At the ML-DFT-r2SCAN level, triclinic Hf2ZrZn3Cl18 in P1 shows a hole mass of 8 m_e.
At the ML-r2SCAN+rVV10 level, monoclinic C4H6O7Ge in P21 shows a hole mass of 9 m_e.
At the ML-DFT-r2SCAN level, monoclinic Ca6Ac2C2Cl4O11 in C2/c shows a hole mass of 7 m_e.
At the ML-DFT-r2SCAN level, La2ZnSnS5 in Cmc21 shows a hole mass of 0.7 m_e.
According to ML-r2SCAN+U, SrCaNi(PO4)2 in P-1 has a hole mass of 15 m_e.
According to ML-r2SCAN+rVV10, Sr6P3Br10N2F3 in C2/m has a hole mass of 4 m_e.
At the ML-r2SCAN+rVV10 level, orthorhombic Ti2H8Br2MnN4O2 in Iba2 shows a hole mass of 8 m_e.
According to ML-r2SCAN+rVV10, monoclinic K2RbHfH2I7 in Cc has a hole mass of 2.7 m_e.
At the ML-DFT-r2SCAN level, tetragonal BaLaSbO5 in I4/mmm shows a hole mass of 2.1 m_e.
According to ML-r2SCAN+rVV10, orthorhombic CsAgF2 in Cmcm has a hole mass of 2.0 m_e.
According to ML-DFT-r2SCAN, Na6MoAs2N2 in P4/nbm has a hole mass of 1.1 m_e.
According to ML-r2SCAN+rVV10, monoclinic C11H13F3O7 in P21 has a hole mass of 17 m_e.
According to ML-DFT-r2SCAN, LaTiGeB4Se7 in P-1 has a hole mass of 3.1 m_e.
According to ML-DFT-r2SCAN, triclinic FrCa4Ga4Ag3F24 in P-1 has a hole mass of 32 m_e.
At the ML-r2SCAN+U level, VSb(PO4)2 in P21/m shows a hole mass of 9 m_e.
At the ML-DFT-r2SCAN level, Ca2IrNbO6 in P21/c shows a hole mass of 2.6 m_e.